ML estimates:

ML-r²SCAN gives YRh<sub>6</sub>Sn<sub>6</sub> (space group Immm, no. 71) an absorption of a small sphere in water (700 to 1350 nm) of 4.68 μm²/μm³.
ML-r2SCAN+U+rVV10 predicts that K<sub>3</sub>Mo<sub>2</sub>Br<sub>9</sub> (space group P6<sub>3</sub>/mmc, no. 194) has a distance to the next valence band of its spin of 0.004 eV.
ML-r2SCAN+rVV10 predicts that BaLaBi<sub>5</sub>Au<sub>3</sub> (space group C2/m, no. 12) has a Poisson ratio of 0.343.
ML-r2SCAN+rVV10 gives BaHgAs3Cl7F12 (space group P21/c) a mean sound speed of 1.48 km/s.
ML-DD-r2SCANH with spin-orbit coupling gives Ta3Al2BO12 (space group Pm) an excess of the least direct gap over the band gap by DD-r2SCANH of 0.054 eV.
ML-r²SCAN gives CoZn<sub>2</sub>Ga (space group P6<sub>3</sub>/mmc, no. 194) a states at Fermi level of 0.452 per eV per atom.
ML-HSE06 predicts that La<sub>2</sub>GeO<sub>4</sub>Se (space group Pbcm, no. 57) has a refractive index of 2.19.
ML-r²SCAN predicts that La<sub>6</sub>TiCo<sub>3</sub>Pt<sub>2</sub> (space group P3m1, no. 156) has an interband ε2 (3 eV) of 13.0.